{"formula": "monoclinic YbSBr", "sg": "P21", "xc": "ML-PBEsol+U", "ε0 − ε∞": 5.3}
{"formula": "triclinic ZnBi2TeSe3", "sg": "P1", "xc": "ML-r2SCAN and r2SCAN+rVV10", "ε0 − ε∞": 20.7}
{"formula": "tetragonal SrHfV2O8 (strontium hafnium vanadium oxide)", "sg": "I-4m2", "xc": "ML-DFT-r2SCAN", "ε0 − ε∞": 10.8}
{"formula": "orthorhombic OsSbAs", "sg": "Pmn21", "xc": "ML-DFT-r2SCAN", "ε0 − ε∞": 11.0}
{"formula": "Sr2FeAsO6", "sg": "P213", "xc": "ML-r2SCAN+U and HSE06", "ε0 − ε∞": 18.4}
{"formula": "ClMnH3", "sg": "Pm-3m", "xc": "ML-DFT-r2SCAN", "ε0 − ε∞": 6.1}
{"formula": "Ca2AuMn2P3", "sg": "P63/mmc", "xc": "ML-DFT-r2SCAN", "ε0 − ε∞": 7.0}
{"formula": "triclinic SrMnF6 (strontium manganese fluoride)", "sg": "P-1", "xc": "ML-r2SCAN+U and HSE06", "ε0 − ε∞": 6.7}
{"formula": "orthorhombic Sr3Sn2O7 (strontium tin oxide)", "sg": "Cmmm", "xc": "ML-r2SCAN and r2SCAN+rVV10", "ε0 − ε∞": 19.6}
{"formula": "triclinic Y2Lu4Mo3O18 (yttrium lutetium molybdenum oxide)", "sg": "P-1", "xc": "ML-r2SCAN and HSE06", "ε0 − ε∞": 11.0}
{"formula": "monoclinic SrWTeO5F2", "sg": "P21/c", "xc": "ML-DFT-r2SCAN", "ε0 − ε∞": 10.8}
{"formula": "monoclinic MgMnZrS4 (magnesium manganese zirconium sulfide)", "sg": "C2/c", "xc": "ML-r2SCAN and r2SCAN+rVV10", "ε0 − ε∞": 16.1}
{"formula": "Pb4Ge3TiO12", "sg": "Cm", "xc": "ML-DFT-r2SCAN", "ε0 − ε∞": 35.9}
{"formula": "hexagonal CaV4O10 (calcium vanadium oxide)", "sg": "P63", "xc": "ML-r2SCAN+U and HSE06", "ε0 − ε∞": 8.8}
{"formula": "SrCa2O3", "sg": "Immm", "xc": "ML-PBEsol+U", "ε0 − ε∞": 13.0}
{"formula": "triclinic Fe3O3(OH)3·H2O", "sg": "P1", "xc": "ML-r2SCAN+U", "ε0 − ε∞": 8.4}
{"formula": "Ba3O5", "sg": "P2/c", "xc": "ML-r2SCAN+U and PBEsol+U", "ε0 − ε∞": 18.3}
{"formula": "monoclinic La3GdSc4O12 (lanthanum gadolinium scandium oxide)", "sg": "Pm", "xc": "ML-DFT-r2SCAN", "ε0 − ε∞": 24.1}
{"formula": "tetragonal SrLa2Sc2O7 (strontium lanthanum scandium oxide)", "sg": "P42/mnm", "xc": "ML-DFT-r2SCAN", "ε0 − ε∞": 22.9}
{"formula": "tetragonal BaScS2F", "sg": "P4/mmm", "xc": "ML-DFT-r2SCAN", "ε0 − ε∞": 21.0}
{"formula": "triclinic Sr2FeSbO6", "sg": "P-1", "xc": "ML-r2SCAN+U and HSE06", "ε0 − ε∞": 16.7}
{"formula": "orthorhombic ZnSeNP", "sg": "I212121", "xc": "ML-DFT-r2SCAN", "ε0 − ε∞": 3.16}
{"formula": "orthorhombic Bi3GaTe6 (bismuth gallium telluride)", "sg": "Cmc21", "xc": "ML-r2SCAN and r2SCAN+rVV10", "ε0 − ε∞": 38.8}
{"formula": "Rb3Sn2Br9", "sg": "Cmc21", "xc": "ML-r2SCAN+U+rVV10 and HSE06", "ε0 − ε∞": 5.3}